Machine-learning estimates, not calculations

The sulfur-potassium pair (S_O–K_i) in Si2N2O in Cmc2_1 was studied in surrogate HSE06 (remark: shallow levels aren't counted), where its (2+/+) charge transition level above the VBM equals 0.13 eV.

Within surrogate HSE06, Te on O's site next to Zr on In's site in bixbyite In2O3 in Ia-3 (remark: shallow levels aren't counted) is found to have a (3+/+) charge transition level above the VBM of 1.01 eV.

Within ML-estimated HSE06, C on O's site next to Ca on Si's site in α-quartz SiO2 in P3221 (remark: shallow levels aren't counted) is found to have a (2+/+) charge transition level above the VBM of 2.71 eV.

Within ML-HSE06, Y on Ca's site next to interstitial Mn in CaF2 in Fm-3m (remark: shallow levels aren't counted) is found to have a (3+/2+) charge transition level above the VBM of 3.84 eV.